Estimates, from a fitted model

Columns: ML-estimated E_g [electron volts]; ML-estimated formation enthalpy [eV/atom]; ML-estimated bulk modulus K [GPa]; ML-estimated atomic volume [Å³]; ML-estimated highest phonon frequency [THz]
TmY3Se6: 1.67, -2.1, 63, 26.2, 6.9
Ba$_2$O$_7$Te$_2$: 3.16, -2.1, 72, 15.92, 23
Cu$_2$NiO$_2$Cl$_2$: 1.83, -1.0, 51, 14.95, 20
Na$_2$Er$_2$Nb$_4$SO$_{13}$: 2.53, -3.0, 112, 13.29, 26
Rb$_3$Bi$_2$Cl$_9$: 3.02, -1.6, 15.3, 32.0, 8.5
Zn$_2$MoSO$_7$: 4.35, -1.8, 41.1, 13.81, 33
Re2Sb2Mo3Rh6O25: 0.67, -1.4, 191, 11.24, 24
Ba$_2$Sb$_2$S$_3$O$_2$: 2.40, -1.7, 34.0, 24.5, 20
Li$_5$Zr$_2$F$_{13}$: 8.96, -3.6, 52, 10.97, 18
CdP: 1.00, -0.17, 66, 21.5, 10
SrSe3 (P-421m): 1.57, -1.2, 37.4, 26.2, 7.1
S$_{0.96}$O$_{0.04}$: 2.67, -0.06, 9.2, 25.8, 21
CeMg$_{0.12}$Cd$_{2.88}$P$_3$: 0.81, -0.64, 64, 23.3, 9.4
CuAgS$_4$: 1.32, -0.13, 61, 18.37, 14
TmV$_{1.96}$Al$_{0.04}$BiO$_8$: 2.62, -2.5, 115, 13.48, 27
GdP$_{0.2}$N$_{0.8}$ (#225): 0.87, -1.7, 134, 17.29, 11
Fe2P3Br: 0.45, -0.53, 111, 14.98, 14
H$_5$O$_{10}$P$_3$: 7.91, -1.8, 22.3, 10.70, 81
Rb$_2$AgBiCl$_6$: 2.67, -1.5, 26.8, 30.5, 8.3
NaBaF$_3$ (#221): 10.13, -3.7, 55, 15.60, 10
Li$_{0.7}$Cu$_{1.3}$ZnSnS$_4$ (#82): 1.73, -0.75, 63, 20.3, 13
NiTe$_3$O$_{10}$: 2.78, -1.1, 134, 11.46, 26
FeP$_2$O$_4$: 3.01, -1.9, 56, 12.93, 33
Tl$_4$Sn$_5$Bi$_8$Se$_{24}$: 0.60, -0.38, 34.7, 28.1, 6.0